Neural-network predictions for materials that may not exist (not calculations)

| Formula | Theory | Remark | Ideal work of separation [J/m²] |
|---|---|---|---|
| cubic GaAs(110) on top of ZnTe(100) [Fm-3m] | ML-r2SCAN+rVV10 | this method failed a lab check | 0.67 |